| Compound | Symmetry | System | Theory | Remark | Result |
|---|---|---|---|---|---|
| SiAs4S8 | P-4 | (001) surface | ML-r2SCAN+rVV10 | - | ionisation energy 5.92 eV |
| Fm-3m ZrO2(111) on R3m RbIO3(11-20) | - | - | ML-r2SCAN+rVV10 with HSE06 band edges | - | barrier height for holes going from the film to the substrate -0.14 eV |
| Ca1 Si3 Tl5 | P21/m | - | ML-r2SCAN | - | formation energy from the elements -0.05 eV per atom |
| Au(111)/AgGaS2(101) | - | - | ML-r2SCAN+rVV10 with HSE06 band edges | this method failed a lab check | n-SBH 1.14 eV |
| 1L-WSe2 contacted by TiS2 | - | - | ML-r2SCAN+rVV10 with HSE06 band edges | this method failed a lab check | n-SBH 1.91 eV |
| C7H7NP4W | P-1 | - | ML-r2SCAN+rVV10 | - | formation energy from the elements -0.03 eV per atom |
| LiAl(SO4)2 | C2 | - | ML-r2SCAN | - | bulk modulus B_0 18.4 GPa |
| Hf3Rh5/c-BN(001) contact | - | - | ML-r2SCAN with HSE06 band edges | this method failed a lab check | n-SBH 3.38 eV |
| Ru(0001)/Zr3GeO8(001) | - | - | ML-r2SCAN+rVV10 with HSE06 band edges | this method failed a lab check | n-SBH 1.80 eV |
| In1 Se2 Te1(2 1 1) surface | P4/mmm | - | ML-r2SCAN+rVV10 | - | surface energy 0.22 J m⁻² |
| crystalline Mo3TiN4/a-ZrO2 | - | - | ML-r2SCAN | a learned potential made the glass; this method failed a lab check | effective metal work function 3.80 eV |
| scandium(III) sulfide (Sc2S3) | Fddd | substitutional magnesium impurity at the scandium site | an ML model of the study of a defect (r2SCAN, against HSE06's band edges) | further charges may be stable | ΔE_f of the defect at midgap under optimal growth conditions for its formation 0.50 eV |
| Cd7 Ge7 N4 O22(0 1 7) surface | Amm2 | - | ML-r2SCAN | - | surface energy 0.74 J m⁻² |
| Sc3Ir/a-HfO2, with 2 interfacial O atoms per nm² | - | - | ML-r2SCAN | a learned potential made the glass | work of adhesion W_ad for rigid separation 3.90 J m⁻² |
| Al1 La3 Se7 V1 | P63 | substitutional nickel impurity at the aluminum site | ML-HSE06 | further charges may be stable | acceptor ionization energy (-/0) 0.13 eV |
| gallium germanium telluride (GaGeTe) | P63mc | - | ML-r2SCAN+rVV10 | - | rigidity modulus 22.2 GPa |
| HfZrCu2SiO8 | Pbcn | - | ML-r2SCAN | - | r2SCAN high-frequency relative permittivity 4.70 |
| amorphous Si96Zr4 oxide | - | - | ML-r2SCAN+rVV10 | a learned potential made the glass | formation energy E_f -3.00 eV per atom |
| Al7 C1 Hf5 N8 | P3m1 | - | ML-r2SCAN | - | estimated energy gap 0.00 eV |
| Ni2 O8 P2 Sr1(01-15) surface | R-3 | from the bulk band edges | ML-r2SCAN+U | - | ionisation energy 7.82 eV |
| calcium tetraborate (CaB4O7) | P21 | - | ML-r2SCAN | without LO-TO splitting | highest Γ-point phonon frequency 1326 cm-1 |
| bilayer CrSe2 | - | - | ML-r2SCAN+rVV10 | this method failed a lab check | ideal work of separation 0.441 J m⁻² |
| InxAl1−xP (x = 0.875)/InxAl1−xAs (x = 0.625) heterostructure grown on GaSb(001) | - | - | ML-HSE06+SOC | this method failed a lab check | barrier height for holes going from the first layer to the second layer -0.18 eV |
| Fm-3m CaF2(110) on Pm-3m BaZrO3(110), fit 2 | - | - | ML-r2SCAN+rVV10 with HSE06 band edges | - | barrier height for holes going from the film to the substrate -3.26 eV |
| Ag3 P2 S8 Y1 | P-1 | - | ML-r2SCAN | - | formation energy from the elements -0.65 eV per atom |
| BL HfNbS4 | - | - | ML-r2SCAN+rVV10 | this method failed a lab check | ideal work of separation 0.325 J m⁻² |
| indium gallium zinc oxide (ZnInGaO4) | Cmcm | substitutional lithium impurity at the zinc site | ML-DD-RSH-CAM | further charges may be stable | acceptor ionization energy (-/0) 2.09 eV |
| CsK4BaCd8Ga8(PO)Mo48·2H2O | P1 | - | ML-r2SCAN | - | bulk modulus B_0 74 GPa |
| Bi on GaN(0001) | - | - | ML-r2SCAN | - | interface energy 1.40 J m⁻² |
| GaSb(110)/TaON(111) stack | - | - | ML-r2SCAN+rVV10 | this method failed a lab check | work of separation W_sep 0.63 J m⁻² |
| monolayer WSi2N4 on Ta(110) | - | - | ML-r2SCAN+rVV10 with HSE06 band edges | this method failed a lab check | n-SBH 1.29 eV |
| MnSb2SeO4F2 | I-4 | - | ML-r2SCAN+U+rVV10 | - | formation energy from the elements -1.72 eV per atom |